Machine-learning estimates, not calculations

the interface between Be(0001) and TaSi2(10−11) (C40 structure) was studied in ML-estimated r²SCAN+rVV10 (remark: this method has passed no lab check, and failed one on pairs that react), where its work of separation equals 3.06 J m⁻².
Within ML-estimated r²SCAN+rVV10, the interface between Al(001) and Ta2O5(110) (B-type pentoxide structure) (remark: this method failed a lab check: a work of adhesion's change between two substrates) is found to have a work of separation of 1.09 J m⁻².
Within ML-estimated r²SCAN+rVV10, Si2N2O(010) (Cmc2_1) with a GaBO3(10-14) (R-3c) overlayer is found to have a work of separation of 1.2 J m⁻².
Within ML-estimated r²SCAN+rVV10, P63/mcm Hf5Ge3(10-10) on P63/mmc Zn(10-10) is found to have a work of separation of 3.13 J m⁻².
Within ML-estimated r²SCAN+rVV10, CdS(11-20) (P6_3mc) with a RuIn3(001) (P4_2/mnm) overlayer is found to have a work of separation of 1.45 J m⁻².
Within ML-estimated r²SCAN+rVV10, Sr3SiO5(110) (P4/ncc) with a Mo2C(010) (Pbcn) overlayer (remark: this method failed a lab check: work of separation) is found to have a work of separation of 1.75 J m⁻².
Within ML-estimated r²SCAN+rVV10, CoAl2O4(100) (Fd-3m) with a Co(100) (Fm-3m) overlayer (remark: this method failed a lab check: work of separation) is found to have a work of separation of 2.36 J m⁻².
the interface between RuAl(110) and VB(111) (CrB structure) was studied in ML-estimated r²SCAN+rVV10 (remark: this method has passed no lab check, and failed one on pairs that react), where its work of separation equals 4.68 J m⁻².
Be(10-10) (P6_3/mmc) with a HfRu(100) (Pm-3m) overlayer was studied in ML-estimated r²SCAN+rVV10, where its work of separation equals 4.7 J m⁻².
YPtSb(100) (F-43m) with a Ba3P2O8(0001) (R-3m) overlayer was studied in ML-estimated r²SCAN+rVV10, where its work of separation equals 0.38 J m⁻².
Within ML-estimated r²SCAN+rVV10, GaN(0001)A (P6_3mc) with a Ta2C(01-11) (P-3m1) overlayer (remark: this method failed a lab check: work of separation) is found to have a work of separation of 3.89 J m⁻².
Within ML-estimated r²SCAN+rVV10, TiNiSn(110) (F-43m) with an AgInSe2(110) (I-42d) overlayer is found to have a work of separation of 2.01 J m⁻².
Within ML-estimated r²SCAN+rVV10, In(101) (I4/mmm) with a Ti3InN(100) (Pm-3m) overlayer is found to have a work of separation of 2.26 J m⁻².
F-43m BN(111)B on R-3m TlSbTe2(0001) was studied in ML-estimated r²SCAN+rVV10, where its work of separation equals 0.48 J m⁻².
Within ML-estimated r²SCAN+rVV10, SiC(100) (F-43m) with a NiMnSb(100) (F-43m) overlayer (remark: this method failed a lab check: work of separation) is found to have a work of separation of 4.68 J m⁻².
Within ML-estimated r²SCAN+rVV10, LaLuO3(001) (Pnma) with a ZrCoBi(110) (F-43m) overlayer is found to have a work of separation of 2.14 J m⁻².
Within ML-estimated r²SCAN+rVV10, P6/mmm LaCu2(0001) on P-3m1 HfSe2(0001) (remark: this method failed a lab check: work of separation) is found to have a work of separation of 1.42 J m⁻².
I-4 Zr3Te(100) on Pm-3m Fe4N(100) was studied in ML-estimated r²SCAN+rVV10, where its work of separation equals 3.32 J m⁻².
the interface between Os(0001) and Hf-terminated SrHfO3(010) (orthorhombic perovskite structure) was studied in ML-estimated r²SCAN+rVV10 (remark: this method failed a lab check: a work of adhesion's change between two substrates), where its work of separation equals 1.65 J m⁻².
Within ML-estimated r²SCAN+rVV10, the interface between Ca(111) and LaInO3(010) (orthorhombic perovskite structure) (remark: this method failed a lab check: a work of adhesion's change between two substrates) is found to have a work of separation of 3.53 J m⁻².
Within ML-estimated r²SCAN+rVV10, LaVO4(010) (P2_1/c) with a ZrSe2(0001) (P-3m1) overlayer is found to have a work of separation of 0.26 J m⁻².
Fm-3m TiN(100) on I4/mmm PbF4(001) was studied in ML-estimated r²SCAN+rVV10 (remark: this method failed a lab check: work of separation), where its work of separation equals 2.74 J m⁻².
Cu(111) (Fm-3m) with a CoGa3(100) (P4_2/mnm) overlayer was studied in ML-estimated r²SCAN+rVV10, where its work of separation equals 2.55 J m⁻².
Within ML-estimated r²SCAN+rVV10, Sn(100) (I4_1/amd) with a CoAl(110) (Pm-3m) overlayer is found to have a work of separation of 2.12 J m⁻².
RuSb2(110) (Pnnm) with a Ta2O5(110) (C2/c) overlayer was studied in ML-estimated r²SCAN+rVV10, where its work of separation equals 0.61 J m⁻².
Pnma NiSi(001) on Fm-3m MgSe(100) was studied in ML-estimated r²SCAN+rVV10 (remark: this method failed a lab check: work of separation), where its work of separation equals 0.71 J m⁻².
Within ML-estimated r²SCAN+rVV10, PtS(101) (P4_2/mmc) with a C(100) (Fd-3m) overlayer is found to have a work of separation of 2.66 J m⁻².
Pm-3m Ni3Si(100) on P63/mmc Tc(0001) was studied in ML-estimated r²SCAN+rVV10, where its work of separation equals 5.44 J m⁻².
TaNi2(001) (I4/mmm) with a Pt(110) (Fm-3m) overlayer was studied in ML-estimated r²SCAN+rVV10, where its work of separation equals 5.05 J m⁻².
Within ML-estimated r²SCAN+rVV10, Pm-3m HfRu(100) on I4/mcm V5Si3(110) is found to have a work of separation of 5.56 J m⁻².
Within ML-estimated r²SCAN+rVV10, LaCuOS(001) (P4/nmm) with a Pd3Te2(010) (Cmcm) overlayer (remark: this method failed a lab check: work of separation) is found to have a work of separation of 1.45 J m⁻².
Within ML-estimated r²SCAN+rVV10, I4/mmm Pt2Si(100) on I4/m Nb5Se4(110) is found to have a work of separation of 1.54 J m⁻².